To the reader: each result here is what a machine-learned model estimates the named functional would give, not a calculation or measurement. Some random noise has been added.

ML-predicted HSE06 binding energy (positive if they attract) (between neutral defects) for interstitial Cu next to interstitial Ta in HfZrO4 (Pc, an ordered alloy): 0.4 eV.
Using ML-predicted HSE06, we find that the binding energy (positive if they attract) (between neutral defects) for the vacancy–silver complex (V_Ce–Ag_i) in ceria (CeO2) is 4.61 eV.
Within the ML-predicted HSE06 approximation, the complex binding energy (positive means attraction) for neutral defects for Ta on the Ga site complexed with a vacant Ga site in 3C-gallium(III) phosphide takes the value about 2.1 eV.
In the case of a N–Ru defect pair (N_O–Ru_i) in monoclinic zirconium(IV) oxide, the association energy (neutral pair from neutral constituents, positive = bound) from ML-predicted HSE06 is 3.7 eV.
